Approximate values from a learned model for materials that may not exist:

Calculations on the Fe<sub>Ga</sub> defect in AgGaS<sub>2</sub> in I-42d with ML-r2SCAN with HSE06 band edges (remark: further charges may be stable) yield a (0/-1) CTL above the VBM of 1.49 eV. Calculations on a-Al<sub>0.68</sub>Si<sub>0.24</sub>Sr<sub>0.08</sub>O<sub>1.42</sub>N<sub>0.107</sub> with ML-r²SCAN (remark: a learned potential made the glass) yield a formation energy per atom of -2.95 eV atom⁻¹.